Q: What does ML-HSE06 give for monoclinic Co₂SbTe₃ (space group No. 6)?
A: The estimated band gap is 0.0 eV.

Task: estimate the ML-HSE06 result for Ag3Ga2AlSe6 (space group I-4).
Answer: estimated band gap 1.8 eV